Estimates, from a fitted model

# ML-estimated bandgap [eV]; ML-estimated shear modulus [GPa]; ML-estimated thermal conductivity [W/m·K]
Tm6Cu8Bi4W2O29 = 2.05 50 1.60
Zn1.9Co0.1MoSeO7 = 3.83 20.7 1.53
ZnAg2SnSe3S = 1.44 15.8 0.54
Ca0.6Ba0.4O = 5.44 56 3.73
Cu2ZnSnO1.93Se2.07 = 1.13 26.7 2.07
Tl2.1Zn1.02Ge0.77Si0.2Se3.8Te0.2 = 1.57 12.4 0.386
Ba3LuZn3Ti6N13 = 1.80 66 2.86
SrRh2O4 = 1.69 70 5.2
Ce2MnO6Zn = 1.78 59 2.54
Ba0.02Ca0.98NbNO2 = 2.15 80 3.16
Pb0.8Ba0.2Se = 0.71 24.4 0.80
Na2Hg3Te4 = 1.19 9.8 0.412
Ba2Bi2S3O2 = 1.75 23.3 0.95
Ag2ZnSiSe4 = 2.36 17.4 0.426
Na2Ca(SiSe3)2 [I4/mcm] = 2.85 13.4 0.88
MgH6CS5.76Ga0.24 = 3.13 6.6 1.42